A fitted model's guesses (not first-principles results):

With ML-HSE06, we obtain for ScTi<sub>3</sub>InBi<sub>2</sub>O<sub>12</sub> (I4/mmm) (remark: without LO-TO splitting) a highest Γ-point phonon frequency of 844 1/cm.

With ML-r²SCAN, we obtain for HgCu<sub>3</sub> (I-4m2) (remark: without LO-TO splitting) a highest Γ-point phonon frequency of 214 1/cm.

With ML-r²SCAN, we obtain for NiInO<sub>2</sub> (P6<sub>3</sub>/mmc) (remark: without LO-TO splitting) a highest Γ-point phonon frequency of 602 1/cm.

With ML-r²SCAN, we obtain for Ta<sub>2</sub>O<sub>3</sub>(SeO<sub>3</sub>)<sub>2</sub> (P2<sub>1</sub>/c) (remark: without LO-TO splitting) a highest Γ-point phonon frequency of 1003 1/cm.

With ML-r²SCAN, we obtain for Ag7Cd6 (R-3m) (remark: without LO-TO splitting) a highest Γ-point phonon frequency of 175 1/cm.

Calculations on Li<sub>2</sub>GeSeS<sub>2</sub> (Cmc2<sub>1</sub>) with ML-r²SCAN (remark: without LO-TO splitting) yield a highest Γ-point phonon frequency of 434 1/cm.

With ML-r²SCAN, we obtain for Sc<sub>2</sub>MnNbN<sub>4</sub> (C2/c) (remark: without LO-TO splitting) a highest Γ-point phonon frequency of 652 1/cm.

With ML-r²SCAN, we obtain for RuSn<sub>3</sub> (P4<sub>2</sub>/mnm) (remark: without LO-TO splitting) a highest Γ-point phonon frequency of 227 1/cm.

Calculations on LaGdBe<sub>2</sub>O<sub>5</sub> (I4/m) with ML-r²SCAN (remark: without LO-TO splitting) yield a highest Γ-point phonon frequency of 857 1/cm.

With ML-r2SCAN+U, we obtain for Ca<sub>2</sub>Mn<sub>2</sub>Cr<sub>4</sub>O<sub>11</sub>(OH)<sub>4</sub>·2H<sub>2</sub>O (C2) (remark: without LO-TO splitting) a highest Γ-point phonon frequency of 3493 1/cm.

With ML-r2SCAN+U, we obtain for Cu<sub>5</sub>FeGa<sub>2</sub>Rh<sub>4</sub>O<sub>13</sub> (P-6m2) (remark: without LO-TO splitting) a highest Γ-point phonon frequency of 715 1/cm.

With ML-HSE06, we obtain for Na3Ag3Lu4O9 (Cm) (remark: without LO-TO splitting) a highest Γ-point phonon frequency of 642 1/cm.